Estimated by a model fitted to DFT

## germanium, Au on Ge's site next to Sn on Ge's site
surrogate HSE06 results
complex binding energy for total charge 0: 0.18 eV

## silicon, Pd at a Si site paired with interstitial Mn
ML-HSE06 results
energy gain upon Pd_Si(-1) + Mn_i(0) → Pd_Si–Mn_i(-1): 1.43 eV

## alpha-Al2O3, V_O defect directly beside interstitial Ni
ML-HSE06 results
binding energy for v_O(+1) + Ni_i(+1) → v_O–Ni_i(+2): 1.1 eV

## beta-Si3N4 in P63/m, single Al atom replacing Si adjacent to the Y-on-Si substitution
estimated HSE06 results
binding energy (positive if they attract) (Fermi level at the conduction band's bottom): -0.72 eV